Predictions of a model fitted to DFT for materials that may not exist.

ML-r2SCAN run on Al2La2Zn (Pnma) finished: G = 30.1 GPa
ML-r2SCAN run on Pt2Fe4Tm (P42/mnm) finished: G = 43.4 GPa
ML-r²SCAN+rVV10 run on Tl(0001)/BaO-terminated BaSnO3(001) (remark: this method failed a lab check) finished: reversible work per unit area to separate the interface into two free surfaces = 0.52 J m⁻²
ML-r²SCAN+rVV10 run on melt-quenched amorphous silicon boron yttrium oxide (Si0.42B0.39Y0.19O1.71) (remark: a learned potential made the glass) finished: elastic modulus = 61 GPa
ML-G0W0 with spin-orbit coupling run on MgP2N4 (Pbcn) finished: predicted band gap E_g = 6.25 eV
ML-r²SCAN and r²SCAN+rVV10 run on Sb2SiS6 (P2/c) finished: static relative permittivity = 20.3
ML-HSE06 with spin–orbit coupling run on Zn0.5625Cd0.4375S0.25Te0.75/Mg0.5Hg0.5Se heterojunction, pseudomorphic on CdSe(110) (remark: this method failed a lab check) finished: band offset CBM(Hg0.5Mg0.5Se) − CBM(Zn0.5625Cd0.4375S0.25Te0.75) = -0.73 eV
ML-r²SCAN with HSE06 band edges run on BaS (Fm-3m), S vacancy, defect formation energy minimized over growth conditions (remark: further charges may be stable) finished: formation energy for E_F in the middle of the band gap = -1.26 eV
ML-r²SCAN+U run on AgGePt2O8 (R-3m) (remark: without LO-TO splitting) finished: highest Γ-point phonon frequency = 671 cm-1
an ML model of the study of adsorption in HSE06+D4 (starting from r²SCAN's structures) run on TaSc4N5 (C2/m), (131) face finished: energy of adsorption of hydrogen from D4-corrected HSE06 = -0.15 eV
ML-r2SCAN run on C6O3N6 (P21), (010) face finished: E_vac − E_VBM = 7.92 eV
ML-r2SCAN run on CdTe(001)–VSi2 interface finished: interface energy E_int = 1.68 J m⁻²